{"compound": "Al(001)–rock salt-structured TiN(110) interface", "method": "ML-r²SCAN+rVV10", "remark": "this method failed a lab check", "work of separation [J/m²]": 2.63}
{"compound": "amorphous Nb57La37Y6 oxide", "method": "ML-r2SCAN meta-GGA", "remark": "a learned potential made the glass", "static k value": 22.5}